Estimated by a model fitted to DFT

ML-r2SCAN predicts that I on the O site paired with a O vacancy with charge +1 in rutile GeO2 has an activation energy for migration of 3.76 eV. surrogate HSE06 gives Ca on Zn's site next to Si on In's site in InGaZnO4 (P2/m) (an ordered alloy) a neutral-state association energy of 0.26 eV. ML-predicted HSE06 predicts that Sn at a B site beside a N atom occupying a B site in h-BN (P63/mmc) has a binding energy (positive if they attract) (N_B(0) + Sn_B(-1) → N_B–Sn_B(-1)) of 1.35 eV. estimated HSE06 predicts that a complex of the C_Te substitutional defect and substitutional Sc on the Zn site at nearest-neighbour separation in zinc-blende ZnTe has a binding energy (positive if they attract) (Fermi level at the conduction band's bottom) of 0.52 eV. ML-HSE06 gives the F_O substitutional defect paired with Ca substituting for La at nearest-neighbour distance in hexagonal La2O3 (remark: shallow levels aren't counted) a transition level below conduction band (0/-2) of 0.19 eV. ML-estimated HSE06 predicts that a vacancy of Si next to interstitial K in α-quartz SiO2 has a binding energy (positive if they attract) (Fermi level at the valence band's top) of 1.13 eV. estimated r2SCAN predicts that interstitial N [+5] in HfO2 (polar orthorhombic) has a kinetic barrier to long-range diffusion of 1.11 eV. ML-HSE06 predicts that the 0 state of Sb atom at an interstitial site in AlAs (F-43m) (zinc-blende) has a migration barrier of 0.98 eV. ML-predicted HSE06 predicts that a Hf atom occupying a Ga site paired with Hf substituting for Ga in β-Ga2O3 (C2/m) has a complex binding energy for total charge +2 of -0.32 eV. ML-predicted HSE06 gives Al on Si's site next to interstitial Li in SiGe, ordered as zinc blende (the real alloy is random) a binding energy of the complex formed via Al_Si(-1) + Li_i(+1) → Al_Si–Li_i(0) of 0.4 eV. surrogate HSE06 predicts that the N_Si-Li_i pair in silicon has a reaction energy gain for N_Si(-1) + Li_i(+1) → N_Si–Li_i(0) of 1.23 eV. surrogate HSE06 gives the K-on-Ti substitution directly beside N substituting for O in tetragonal SrTiO3 a charge-conserving binding energy for K_Ti(-1) + N_O(+2) → K_Ti–N_O(+1) of 1.56 eV. surrogate r2SCAN predicts that O in interstitial configuration in charge state +2 in SiC (F-43m) (3C) has a migration barrier of 3.15 eV. surrogate r2SCAN gives Ta_i [-1] in Ge (Fd-3m) (diamond-cubic) an activation energy for migration of 1.65 eV. ML-predicted r2SCAN predicts that Nb hopping via vacancies in Al2O3 (C2/m) (θ-phase, on Al's site, paired with a vacancy of Al, charge -1) has a migration barrier of 2.78 eV. ML-predicted HSE06 gives Cd on Ga's site next to interstitial Cr in wurtzite GaN (remark: shallow levels aren't counted) a thermodynamic +1/0 level above the valence band of 2.23 eV. ML-estimated HSE06 gives an iodine atom occupying an oxygen site paired with a potassium atom at an interstitial site in Si2N2O (Cmc21) (remark: shallow levels aren't counted) a (+2/0) level measured from the valence band maximum of 3.84 eV. surrogate HSE06 predicts that B on Si's site next to Sn on Si's site in β-Si3N4 has a complex binding energy for total charge 0 of 0.32 eV. ML-HSE06 predicts that a single O interstitial directly beside S substituting for O in monoclinic ZrO2 has a binding energy (positive if they attract) (S_O(+2) + O_i(0) → S_O–O_i(+2)) of 2.72 eV. ML-predicted HSE06 gives a nearest-neighbor pair of a Co_i interstitial and Al at a Hf site in HfZrO4 (Pc) (an ordered alloy) (remark: shallow levels aren't counted) a (+2/+1) level measured from the valence band maximum of 1.81 eV. estimated HSE06 predicts that Ag on Ga's site next to P on Ga's site in zinc-blende GaAs (remark: shallow levels aren't counted) has a position of the +1/0 level above the VBM of 0.12 eV. ML-HSE06 gives an I atom occupying a Se site paired with a Sr atom occupying a W site in bulk 2H-WSe2 a binding energy (positive if they attract) (I_Se(+1) + Sr_W(-3) → I_Se–Sr_W(-2)) of 1.35 eV. ML-estimated r2SCAN gives N_i^-1 in GaP (zinc-blende) a kinetic barrier to long-range diffusion of 1.31 eV. ML-predicted HSE06 predicts that the +5 state of interstitial Bi in rhombohedral YOF has a migration barrier of 2.7 eV.